The following values are all machine-learning estimates of the named functional's results, rather than calculations or measurements. Some random noise has been added.

Modelling F on O's site next to interstitial Cr in alpha-quartz GeO2 (P3121) with ML-estimated HSE06, one finds that the binding energy (positive if they attract) (between neutral defects) is 0.2 eV.
Q: What is the ML-estimated HSE06 binding energy (positive if they attract) (between neutral defects) for N on O's site next to interstitial F in alpha-quartz GeO2 (P3121)? A: 2.5 eV.
For the E_bind (neutral pair from neutral constituents, energy released on pairing) for a Be–H defect pair (Be_Ga–H_i) in beta-gallium oxide, the ML-estimated HSE06 value is 4.06 eV.
Entry for a vacancy of Si next to Pd on Zr's site in ZrSiO4 (I41/amd): ML-estimated HSE06 E_bind (energy cost of separating the pair) for neutral pair from neutral constituents = about 2.09 eV.
Density functional theory with ML-estimated HSE06 puts the binding energy (positive if they attract) (between neutral defects) for the complex formed by an interstitial ruthenium atom and substitutional carbon on the oxygen site in zircon-type O4SiZr at about 5.5 eV.
In ML-estimated HSE06, the E_bind for neutral defects (positive means attraction) associated with the V(B)-Co(i) complex in h-boron nitride is 8.2 eV.
In ML-estimated HSE06, the pair binding energy for neutral defects (positive if bound) associated with a pair made of a Bi dopant on an O site and a Sb dopant on an O site in alpha-Al₂O₃ is about 2.2 eV.
Our ML-estimated HSE06 estimate of the binding energy (positive if they attract) (between neutral defects) for a Ga dopant on a Ge site paired with a Mg dopant on a Ge site (Ga_Ge–Mg_Ge) in α-quartz GeO₂ is about 0.7 eV.
For reference, the ML-estimated HSE06 neutral-state binding energy for a vacancy left by a missing W atom in the first coordination shell of H on the S sublattice in 1L WS₂ is 1.5 eV.
Note that the ML-estimated HSE06 E_bind (neutral pair from neutral constituents, energy cost of separating the pair) for the Ti interstitial next to the Nb interstitial in cubic scandium oxide (Ia-3, No. 206) is 0.6 eV.
What does ML-estimated HSE06 give for the pair binding energy for neutral defects (energy cost of separating the pair) of Ni on B's site next to interstitial Co in h-BN (P63/mmc)? 2.8 eV.
With the ML-estimated HSE06 functional, the binding energy (positive if they attract) (between neutral defects) for a vacancy of N next to interstitial H in Si2N2O (Cmc21) works out to 4.1 eV.
Method: ML-estimated HSE06; property: binding energy (positive if they attract) (between neutral defects); structure: a P vacancy defect adjacent to a substitutional C impurity at the Ga site in zinc-blende GaP (F-43m, no. 216); value: 1.3 eV.
The short answer is that the ML-estimated HSE06 binding energy (positive if they attract) (between neutral defects) for tantalum at an interstitial site adjacent to manganese at an interstitial site in zinc blende GaP is 2.0 eV.
For a Mo-on-Sr substitution next to interstitial Zr in antiferrodistortive SrTiO₃, the complex binding energy for neutral pair from neutral constituents (energy released on pairing) expected from ML-estimated HSE06 is about 3.84 eV.
